Surrogate-model predictions

monoclinic HfO$_{2}$, complex of Ta at the Hf position and Cu at an interstitial site | ML-hybrid DFT (HSE06) (remark: shallow levels aren't counted) | transition level above valence band (+3/+2) 2.09 eV
4H-SiC, complex of In at the Si position and P at the Si position | ML-hybrid DFT (HSE06) (remark: shallow levels aren't counted) | transition level above valence band (+1/0) 0 eV